Task: estimate the ML-r²SCAN+rVV10 on a learned potential's paths result for Hg vacancy migration in HgGa<sub>2</sub>SnAs<sub>4</sub> (I-42m, no. 121) (ion charge: 2, path: the easiest).
Answer: migration barrier 1.67 eV